These calculated values have been blurred a little, so none is exact

With approximate HSE06, we obtain for the Si_Ti-V_Ti pair carrying total charge -4 in TiO2 (anatase) a rate-limiting migration barrier (along [1 0 0]) of 2.06 eV.